Estimates, from a fitted model

compound | ML-estimated Debye temperature [K]
Bi1.37P0.55Sb0.06Pt0.94 is 207
Pb0.6Sn0.4Se0.91Te0.09 is 187
AlSb0.053P0.947 is 504
Nd0.02Sm3.98Co2In0.973Ge4 is 289
Pr(Ge3Os)4 is 333
Fe0.54Ni0.46 (Fm-3m, #225) is 404
AlGe2Ta5 is 327
Nb0.56Hf0.44 is 180